Estimates, from a fitted model

# ML-estimated bulk modulus B [gigapascals]; ML-estimated indentation hardness [GPa]; ML-estimated volume per atom [Å³]
RhGa2F9 (space group P-3m1, no. 164) 43 4.80 11.88
MoBaN2 110 8.0 16.28
ZrSiO 180 11.1 13.57
FeAl4Ca6Si5 63 5.3 21.5
Zr2AlN (space group P63/mmc) 160 4.38 16.02
FeNiGa 140 3.89 12.35
GaNdH6 45 3.81 9.90
Rb2SiCl6 13 0.93 27.2
NaCoS2O8 47 5.1 11.93
SmScTe3 (space group Pnma) 50 2.05 29.9
Pt2O3N 140 6.7 12.35
Ir0.08Ru0.92 320 4.10 13.65
Re3Cs2Se6 25 1.70 28.6
AlLa0.77Cu0.23 62 4.27 24.2
ErGe1.1Sn0.9 (space group Cmcm) 74 2.55 22.6
BiI2.7Br0.3 13 0.63 41.9
RbP 19 1.44 31.4
RbNaO (space group I4/mmm, no. 139) 35 1.50 18.84
TiB12 230 32.8 7.54
SrMnSi2O6 90 6.3 12.26
CeCo0.98Mn0.02In5 78 2.39 22.9
Ce2CuO5 160 8.1 12.89
Ni2Mo3C0.47N0.53 340 11.0 12.11
Ir0.2Ru0.8 320 3.68 13.65
Pb2TiCO6 66 2.87 13.30
IrTm6S11 90 4.53 20.9
Sm2BaAl2O7 160 11.4 12.22
Zr0.51Nb0.49B2 250 20.3 9.53
Hf3Fe1.1C1.62O0.18 190 12.2 14.30
Zr0.79Ce0.21O2 160 10.7 12.02
PrSe2Si2 57 4.01 23.2
Bi2K3Br9 14 0.457 35.9